{"compound": "C21H21OTi", "space_group": "R3", "method": "ML-r2SCAN+rVV10", "mean electron effective mass [electron masses]": 15.2}
{"compound": "Na2ZrI6", "space_group": "P-31m", "method": "ML-r2SCAN+rVV10, without spin-orbit coupling, over all directions", "mean electron effective mass [electron masses]": 3.1}
{"compound": "TiIrCu2", "space_group": "I4/mmm", "method": "ML-r2SCAN", "bulk modulus [GPa]": 207}
{"compound": "Rb4CuRu2O7", "space_group": "P-1", "system": "(1-21) surface, from the bulk band edges", "method": "ML-HSE06", "ionization potential [eV]": 4.00}
{"compound": "Nb7Zn", "space_group": "Im-3m", "system": "V_Nb[0], Nb-rich chemical potentials", "method": "ML-r2SCAN", "formation energy [eV]": 2.38}
{"compound": "junction between Ga0.5625In0.4375P and Ge, (110) orientation, at the in-plane lattice constant of Si0.75Ge0.25", "method": "ML-HSE06 with spin–orbit coupling", "remark": "this method failed a lab check", "electron barrier from the first layer into the second [eV]": -0.18}
{"compound": "MgCrO4 (magnesium chromate(VI))", "space_group": "C2/m", "method": "ML-r2SCAN", "formation energy [eV per atom]": -2.25}
{"compound": "junction between AlSb and InP, (001) orientation, at the in-plane lattice constant of GaSb", "method": "ML-HSE06 with spin–orbit coupling", "remark": "this method failed a lab check", "hole barrier from the first layer into the second [eV]": 0.44}
{"compound": "As in Cu at 850 K", "method": "ML-r2SCAN", "free energy of segregation to grain boundaries [eV]": -0.58}
{"compound": "crystalline Mo3Cr electrode on a-ZrO2, with 4.5 O/nm² at the interface", "method": "ML-r2SCAN", "remark": "a learned potential made the glass; this method failed a lab check", "effective work function [eV]": 4.12}
{"compound": "PdGeS₃", "space_group": "C2/m, #12", "system": "neodymium substituting for palladium", "method": "ML-r2SCAN+rVV10 with HSE06 band edges", "remark": "further charges may be stable; 4f levels left out", "transition level above valence band (+1/0) [eV]": 1.89}
{"compound": "Sb2S3", "space_group": "P-6c2", "system": "Sb and S on each other's sites, charge: 0", "method": "ML-r2SCAN+rVV10", "energy to exchange two nearby atoms [eV]": 1.91}
{"compound": "glassy Ge56Se44", "method": "ML-r2SCAN+rVV10", "remark": "a learned potential made the glass", "formation energy [eV/atom]": -0.07}
{"compound": "Na6Ca3LuAl3F24", "space_group": "P-1", "method": "ML-r2SCAN", "static dielectric constant": 7.8}
{"compound": "GaAl3Sb2As2", "space_group": "P-4m2", "system": "Y_Al", "method": "an ML model of the study of a defect (r2SCAN+rVV10, against HSE06's band edges)", "remark": "further charges may be stable", "defect's formation energy in mid-gap, under the growth that favours it [eV]": 1.94}
{"compound": "Co alloyed with La (T = 900 K)", "method": "ML-r2SCAN", "free energy of segregation to grain boundaries [eV]": -1.96}